Q: What does ML-r²SCAN give for a MoRu gate electrode on a-HfO2, with 2 interfacial O atoms per nm² (remark: a learned potential made the glass)?
A: The unrelaxed work of separation is 2.8 J/m².

Task: estimate the ML-HSE06 + spin-orbit coupling result for Hg0.25Cd0.75S0.8125Se0.1875/In0.9375Al0.0625As0.4375P0.5625 on a (001) InAs substrate (remark: this method failed a lab check).
Answer: electron barrier from the first layer into the second 0.2 eV

Task: estimate the ML-r²SCAN+rVV10 result for aluminum hafnium strontium oxynitride glass (Al0.69Hf0.23Sr0.08O1.415N0.107) (remark: a learned potential made the glass).
Answer: Young's modulus 141 GPa

Task: estimate the ML-r²SCAN+U result for Bi(SO4)F in C2/m (remark: without LO-TO splitting).
Answer: highest zone-center phonon frequency 1180 cm⁻¹

Q: What does ML-r²SCAN give for Hf6Ru5Rh in Immm?
A: The formation energy is -0.9 eV per atom.

Q: What does ML-r²SCAN+rVV10 give for Ta2B(101) (I4/mcm)/AlF3(10-11) (R-3c) (remark: this method failed a lab check)?
A: The work of separation is 1.3 J/m².

Q: What does ML-r²SCAN give for Ta2Nb14Co7NiB16 (110) in P4/mmm?
A: The surface energy is 3.2 J/m².

Task: estimate the ML-r²SCAN+rVV10 result for Cs2Cd2Te2S in C2/m.
Answer: predicted band gap 2.1 eV